Surrogate-model predictions for materials that may not exist (not calculations).

zirconium tantalum nitride Zr4TaN5 in I4/m / ML-r2SCAN / bulk modulus: 281 GPa
Al7BO8F8 in Pmn21, (111) surface / ML-r2SCAN / ionization energy: 7.80 eV
amorphous S62Si26Se12 / an ML model of a learned potential / density: 1.91 g/cm³
rubidium sodium zinc oxide RbNaZn3O4 in Cm, dysprosium replacing sodium, at the allowed chemical potentials that minimize its formation energy / ML-r²SCAN with HSE06 band edges (remark: further charges may be stable) / formation energy with Fermi level in mid gap: -0.11 eV
Al4SiAs3 in Pm / ML-r2SCAN / bulk modulus: 71 GPa
barium zirconium vanadium oxide Ba8Zr7VO24 in I4/mmm / ML-r²SCANh / estimated band gap: 2.25 eV
half-Heusler DyNiBi, zirconium replacing bismuth / ML-HSE06 (remark: further charges may be stable; 4f levels left out) / transition level above valence band (+1/0): 0.01 eV
K2Mg7Sn2As8 in P-4m2 / ML-HSE06 / estimated band gap: 0.82 eV
KCa23BiZr3O32 in Amm2 / ML-r2SCAN / mean electron effective mass: 0.85 m_e
amorphous Sn48Ge31Te21 / ML-r²SCAN with HSE06's shift (remark: a learned potential made the glass; this method failed a lab check) / estimated Tauc gap: 0.27 eV
KAgBa7Al12O24Te in Pm / ML-r2SCAN / electronic permittivity by r2SCAN: 3.32
scandium niobium titanium nitride ScNbTi2N4 in P2/m / ML-r2SCAN / shear modulus: 184 GPa
La4Rh3–Si(001) interface, with segregated Se / ML-r²SCAN with HSE06 band edges (remark: this method failed a lab check) / electron barrier: 0.25 eV
amorphous HfO2-TeO2-La2O3 (molar ratio 68.1:23.8:8.1) / ML-r2SCAN (remark: a learned potential made the glass) / static dielectric constant: 18.8
barium strontium zinc oxide BaSrZnO3 in P2/m / ML-HSE06 / static dielectric constant: 16.5
VCuZn2 in P4/mmm / ML-r2SCAN / formation energy: -0.09 eV/atom